# Approximate values from a learned model

SrBi₂TmO₆ in R3, No. 146; ML-r²SCAN; ΔHf -2.23 eV per atom
Ti₂₅Mn₇Al₁₄Ag₃ in Pc, No. 7; ML-r²SCAN; ΔHf -0.26 eV per atom
AgAu₅Al in P4/mmm, No. 123; ML-r²SCAN; ΔHf -0.15 eV per atom
Tb₃ThN₄ in Cmmm, No. 65; ML-r²SCAN; ΔHf -1.91 eV per atom